Rough figures, taken from calculations and perturbed at random.

Based on approximate r2SCAN+rVV10, the work of interfacial separation for Ti(10-10) grown on Ag2F(01-11) is estimated at 3.96 J m⁻².
[approximate r2SCAN+rVV10 with HSE06 band edges] The conduction band offset E_c(PtTeS) − E_c(WSTe) for PtTeS on WSTe (remark: unreliable, as it has next to no gap) is about -0.65 eV.
We report the approximate HSE metastable (2+/1+) charge transition level below the CBM for a carbon–vacancy defect pair (C(O)–V(O)) in monoclinic ZrO2 (P21/c) as 2.8 eV.
The approximate HSE functional places the association energy for E_F at midgap (positive means attraction) for a gallium–sulfur defect pair (Ga(Al)–S(N)) in wurtzite AlN (P63mc) at -0.25 eV.
Turning to Al0.5625Ga0.4375As/Al0.6875Ga0.3125As on GaAs(001), the approximate HSE06+SOC conduction band offset E_c(Al0.6875Ga0.3125As) − E_c(Al0.5625Ga0.4375As) amounts to about 0.0 eV.
The approximate r²SCAN number for the upper bound on the migration barrier in the (1 0 0) plane of vacancy-mediated silicon diffusion on the aluminum sublattice in Al2O3 (aluminum oxide) (C2/m, θ-phase, charge state -2) is about 4.07 eV.
Evaluating the (0/1−) charge transition level above the VBM for B on C's site next to a vacancy of C in C (Fd-3m) with approximate r²SCAN gives 1.65 eV.
Approximate HSE puts the migration barrier in the (0 0 1) plane for vanadium migration by the interstitial mechanism in MoS2 (P63/mmc, bulk 2H, charge +2, unpaired electrons: 3) (remark: r2SCAN's barrier changed by -0.14 eV from the smaller supercell to the larger, so it may not be converged in the cell's size) at 0.85 eV.
The bulk-to-site segregation energy obtained with approximate HSE06+SOC for a-Ti0.50Si0.50/Si (contact sample 14, dopant: Sb_Si, plane 2, site 1, NN: 4 Si) is about -0.74 eV.
In approximate HSE, the (0/1−) charge transition level above the VBM associated with a substitutional titanium impurity at the hafnium site (Ti(Hf)) in o-HfO2 (Pca21) is about 3.94 eV.
Note that the approximate r²SCAN association energy for F(O)^1- + F(O)^1+ -> (F(O)–F(O))^0 (positive means attraction) for a fluorine–fluorine defect pair (F(O)–F(O)) in theta-Al2O3 is about 1.57 eV.
According to approximate r2SCAN+rVV10, the work of interfacial separation for Th(111) grown on WS2(0001) (remark: this method failed a lab check: work of separation) equals 1.15 J m⁻².
Checked the approximate r²SCAN minimum segregation energy for Zn dissolved in Cu at 650 K and got -0.05 eV.
What does approximate r2SCAN (VASP, on a learned potential's structure, coarse mesh) give for the ΔE_seg per defect of the W Σ3(111) grain boundary with S substituted at the tight site? about -2.8 eV.
With exchange and correlation described by approximate r²SCAN, the dopant segregation energy (interface minus Si bulk) for substitutional S on Ge or Si sites at the Ge/Si(110) interface (sheet concentration of 1.59×10¹⁴ atoms/cm²) is -0.2 eV.
